compound, symmetry, method, remark, highest phonon wavenumber at q = 0 (without LO–TO splitting) [cm-1]
ErSeO3Cl, "Pnma, #62", ML-r²SCAN, without LO-TO splitting, 889